# Approximate values from a learned model for known or invented materials (not simulated directly)

ML-r2SCAN+U run on orthorhombic NdFeF5 (Pmma) finished: stiffness matrix element C44 = 21.1 GPa